{"compound": "Zn2InAl3Se8", "space_group": "C2/c", "method": "ML-DD-r2SCANH with spin-orbit coupling", "excess of the least direct gap over the band gap by DD-r2SCANH [eV]": 0.014}
{"compound": "Sr8Nb6Rh3O23", "space_group": "Fddd", "method": "ML-r2SCAN", "transverse sound speed [km/s]": 3.53}
{"compound": "Zn4Cr6SiPd8", "space_group": "Immm", "method": "ML-r2SCAN", "resistivity times mean free path along best axis [×10⁻¹⁶ Ω m²]": 19.3}
{"compound": "Ca3Ce2O7", "space_group": "Cmc2_1", "method": "ML-r2SCAN", "distance to the next valence band [eV]": 0.002}
{"compound": "Co9NiPd2Pt3", "space_group": "Pmmm", "method": "ML-r2SCAN", "estimated band gap with spin-orbit coupling [eV]": 0.00}
{"compound": "Cs3VOS3", "space_group": "Cmc2_1", "method": "ML-r2SCAN", "largest longitudinal d [pC/N]": 8.3}
{"compound": "BaCu2NO2", "space_group": "I-4", "method": "ML-r2SCAN+U", "estimated least direct gap [eV]": 0.58}
{"compound": "Pd2Pt7", "space_group": "P-31m", "method": "ML-r2SCAN", "states at Fermi level [per eV per atom]": 1.56}